Surrogate-model predictions

According to ML-HSE06, a pair made of Mn at an interstitial site and Fe at an interstitial site (Mn(i)–Fe(i)) in MgO (remark: shallow levels aren't counted) has a (+5/+6) transition level above the valence band of 0.58 eV.
At the ML-estimated HSE06 level, a pair made of Cl at an interstitial site and N incorporated on the As sublattice (Cl(i)–N(As)) in cubic BAs shows an E_bind (> 0 is attractive) for N(As)^{0} + Cl(i)^{-1} ⇌ (N(As)–Cl(i))^{-1} of 1.37 eV.